Surrogate-model predictions for real and hypothetical materials (not simulated directly):

At the ML-r2SCANh level, Mg2BaP2 in P-3m1, no. 164 shows an estimated energy band gap of 1.96 eV.